compound, theory, remark, ΔEc (In0.875Ga0.125As0.6875P0.3125 relative to In0.1875Ga0.8125As0.8125Sb0.1875) [eV]
In0.1875Ga0.8125As0.8125Sb0.1875/In0.875Ga0.125As0.6875P0.3125 heterojunction (substrate: InP(110)), ML-HSE06 with spin–orbit coupling, this method failed a lab check, -0.06